Rough figures, taken from calculations and perturbed at random

The +3 state of interstitially diffusing As in rock-salt MgO was studied in approximate HSE06, where its migration enthalpy (in all three dimensions) equals 1.61 eV.
B on interstitial sites, q = +1 in CdTe in F-43m (zinc-blende) was studied in approximate r2SCAN, where its activation energy for migration (in all three dimensions) equals 0.91 eV.